Estimated by a model fitted to DFT

Crystal & Case & Method & Pairing energy for As_Si^+1 + Mg_Si^-2 ⇌ (As_Si–Mg_Si)^-1 (positive if bound) [eV] \\
\hline
4H-carborundum & As_Si-Mg_Si associate & estimated HSE06 & 0.9 \\